Rough figures, taken from calculations and perturbed at random.

If approximate HSE06 is used for a pair made of a magnesium substitutional on zirconium and a gallium substitutional on zirconium in monoclinic ZrO$_{2}$ (P2$_{1}$/c) (remark: the host may rearrange around Ga_Zr–Mg_Zr(-1)), the resulting metastable transition level below conduction band (-1/-2) is about 2.90 eV.
Based on approximate HSE06, the migration barrier (along [0 1 0]) for vanadium migration by the interstitial mechanism in Al2O3 (C2/m, θ-phase, charge +3, unpaired electrons: 2) is estimated at 0.69 eV.
The binding energy (positive if they attract) (between neutral defects) for Al on C's site next to Al on C's site in C (Fd-3m), according to approximate HSE06, is 2.2 eV.
Entry for the trigonal CaCd$_{2}$P$_{2}$ (10-11)/trigonal SrZn$_{2}$As$_{2}$ (10-11) heterojunction: approximate r2SCAN+rVV10 with HSE06 band edges valence offset (film less substrate) = -0.45 eV.
For a pair made of an oxygen interstitial defect and a carbon substitutional on silicon in beta-Si$_{3}$N$_{4}$ (remark: C_Si–O_i(0) can rearrange into a lower defect; C_Si–O_i can rearrange into a lower defect), we find the approximate HSE06 metastable transition level below conduction band (0/-1) to be about 2.8 eV.
This section concerns Ta migration by the vacancy mechanism in Nb (Im-3m, bcc, on Nb's site, paired with a vacancy of Nb), whose vacancy formation energy in approximate r²SCAN is 2.70 eV.
With approximate r2SCAN+rVV10 with HSE06 band edges, the hole barrier from the lower sheet into the upper for a MoSe$_{2}$/BiTeBr heterobilayer (remark: this method failed a lab check: barrier for holes) is about -1.6 eV.
In the approximate PBE0 description of C on O's site next to interstitial Li in monoclinic HfO2 (P21/c), the binding energy (positive if they attract) (C_O(-2) + Li_i(+1) → C_O–Li_i(-1)) is about 0.62 eV.
For a-Ti$_{0.62}$(Si,Ge)0.38/Si$_{0.5}$Ge$_{0.5}$ contact sample 4 with interstitial P in the film (site 1, neighbors: 4 Ti, 2 Ge, 1 Si), the segregation energy from the bulk expected from approximate r2SCAN (VASP, relaxed) is -1.0 eV.
